Properties predicted by machine learning for materials that may not exist (not calculations).

With ML-r²SCAN, we obtain for Ca$_4$Ba$_3$ [I4/mmm] an estimated E$_g$ of 0.00 eV. Calculations on ZrNiIrGa [I-4m2] with ML-r²SCAN yield an average linear thermal expansion coefficient at 300 K of 9.6 ×10⁻⁶ K⁻¹. With ML-HSE06 + SOC, we obtain for Cd0.625Mg0.375Se/InP on In0.55Ga0.45As(001) (remark: this method failed a lab check) a CBO (second layer relative to the first layer) of -0.06 eV. Calculations on a single Sn ↔ Se site swap in SnScAgSeS$_2$ [Cmcm] (charge: 0) with ML-r²SCAN yield an antisite pair formation energy (nearby sites) of 2.91 eV.